Estimated by a model fitted to DFT

We ran ML-predicted r²SCAN+rVV10 on Cmcm HfTe5(010) on P-3m1 Nd2O2S(0001) (remark: this method failed a lab check: work of separation) and found that its W$_{sep}$ is 0.34 J m-2. We ran ML-predicted r²SCAN+rVV10 on Aea2 Si2CN4(100) on Fm-3m CdO(100) and found that its W$_{sep}$ is 1.94 J m-2. When Ti(0001) on Ta-ended Ta$_{2}$N(0001) is calculated with ML-predicted r²SCAN+rVV10 (remark: this method has passed no lab check, and failed one on pairs that react), the W$_{sep}$ is 5.13 J m-2. When tetragonal NbAs(103) on top of CsCl-type PrMg(110) is calculated with ML-predicted r²SCAN+rVV10, the W$_{sep}$ is 2.26 J m-2. We ran ML-predicted r²SCAN+rVV10 on rhombohedral Sr$_{2}$NBr(0001) on top of orthorhombic Rb$_{2}$P$_{3}$(111) and found that its W$_{sep}$ is 0.34 J m-2. We ran ML-predicted r²SCAN+rVV10 on orthorhombic Pd$_{2}$B(110) on top of tetragonal BaS$_{3}$(100) (remark: this method failed a lab check: work of separation) and found that its W$_{sep}$ is 1.6 J m-2. We ran ML-predicted r²SCAN+rVV10 on TaN(10-11) [P-6m2] on top of cubic TlBr(110) (remark: this method failed a lab check: work of separation) and found that its W$_{sep}$ is 1.71 J m-2. When P63/m AcCl3(10-10) on P4/nmm BaHCl(001) is calculated with ML-predicted r²SCAN+rVV10, the W$_{sep}$ is 0.27 J m-2. We ran ML-predicted r²SCAN+rVV10 on Pm-3m ZrIr3(111) on Pm-3m ZrRu(111) and found that its W$_{sep}$ is 4.47 J m-2. We ran ML-predicted r²SCAN+rVV10 on Ag(001) on WSi$_{2}$(110) (remark: this method has passed no lab check, and failed one on pairs that react) and found that its W$_{sep}$ is 2.28 J m-2. We ran ML-predicted r²SCAN+rVV10 on C2/m Ni3Sn4(001) on P6/mmm YCo5(10-10) and found that its W$_{sep}$ is 3.1 J m-2. When tetragonal Nb$_{4}$N$_{5}$(100) on top of tetragonal La$_{2}$O$_{2}$Te(101) is calculated with ML-predicted r²SCAN+rVV10 (remark: this method failed a lab check: work of separation), the W$_{sep}$ is 1.53 J m-2. When hexagonal Ti(10-10) on top of oP$_{10}$-CrB$_{4}$(101) is calculated with ML-predicted r²SCAN+rVV10, the W$_{sep}$ is 4.91 J m-2. When hexagonal Zr$_{3}$Al$_{3}$C$_{5}$(0001) on top of orthorhombic Y$_{3}$Ge$_{5}$(001) is calculated with ML-predicted r²SCAN+rVV10, the W$_{sep}$ is 2.16 J m-2. When Pnma NiGe(101) on C2/m Sc2Si2O7(110) is calculated with ML-predicted r²SCAN+rVV10 (remark: this method failed a lab check: work of separation), the W$_{sep}$ is 0.87 J m-2. We ran ML-predicted r²SCAN+rVV10 on fcc Cu(110) on top of tetragonal Mo$_{2}$N(101) and found that its W$_{sep}$ is 4.12 J m-2.